Estimates, from a fitted model

Columns: ML-estimated formation energy [eV atom⁻¹]; ML-estimated atomic volume [Å³ per atom]; ML-estimated Young's modulus [GPa]
RbSi3 | -0.08, 25.9, 48.2
NiP2H24O18 | -1.27, 8.47, 36.5
Ca7AsN3F10 | -3.07, 14.29, 90
Dy2O5Zr | -3.87, 13.95, 193
SSb | -0.27, 25.5, 37.5
Al3Rh | -0.67, 15.03, 190
MnO4 | -0.86, 14.38, 23.3
CdBr | -0.80, 29.2, 23.7
TlSe3 | -0.14, 27.8, 24.2
MoFe | 0.02, 13.24, 265
NbGeMo4 | -0.18, 15.68, 297
VSb | -0.22, 18.93, 133
Fe3B2O6 | -2.02, 9.95, 122
V2NiC | -0.40, 10.74, 268
ScBr3 | -1.99, 30.5, 25.9
W3Co | 0.06, 14.52, 342